Estimates for ideal, clean interfaces

Q: What does surrogate r2SCAN+rVV10 give for Fm3̄m Cu(100)/P4₂/nmc Zn₃P₂(001) (remark: this method failed a lab check: work of separation)?
A: The work of separation is 1.7 J/m².

Task: estimate the surrogate r2SCAN+rVV10 result for Pm-3m ScRh3(110) on P63/mmc Cr2AlC(0001).
Answer: work of separation 5.1 J/m²

Q: What does surrogate r2SCAN+rVV10 give for Fd3̄m SrPd₂(100)/Pm3̄m NbRh₃(100)?
A: The work of separation is 3.6 J/m².

Task: estimate the surrogate r2SCAN+rVV10 result for P4/mbm Hf₃Si₂(110)/P3̄m1 PdTe₂(0001).
Answer: work of separation 2.8 J/m²